# Values estimated by a neural network (not first-principles results)

| compound | space group | system | method | remark | result |
|---|---|---|---|---|---|
| a-Si-Al-O-N (cation ratio Si:Al = 94:6, N/(N+O) = 0.34) | - | - | ML-r²SCAN | a learned potential made the glass | static k value 5.5 |
| a-Ge–Si–As–Te (22 at.% Ge, 17 at.% Si, 16 at.% As and 45 at.% Te) | - | - | ML-r²SCAN with HSE06's shift | a learned potential made the glass; this method failed a lab check | estimated optical gap E_opt from Tauc extrapolation 0.7 eV |
| Cr | Im-3m | dilute Ru solute | ML-r²SCAN | - | enthalpy of solution from the pure element 0.4 eV |
| Ca(H3PO4)2(H2PO4)2 | P-1 | - | ML-r²SCAN+U+rVV10 | without LO-TO splitting | highest phonon wavenumber at q = 0 (without LO–TO splitting) 3590 1/cm |
| BL HgBi₂S₄ | - | - | ML-r²SCAN+rVV10 | this method failed a lab check | ideal work of separation 0.50 J m⁻² |
| SrCaMn3F15 | I-42d | - | ML-r²SCAN+U | - | electron effective mass m* 7 m_0 |
| ZrIr₃ contact to InGaP₂(110) | - | - | ML-r²SCAN with HSE06 band edges | this method failed a lab check | Schottky barrier height for electrons 0.7 eV |
| amorphous Si64Ge25Mg11 oxide | - | - | ML-r²SCAN+rVV10 | a learned potential made the glass | Young modulus 64 GPa |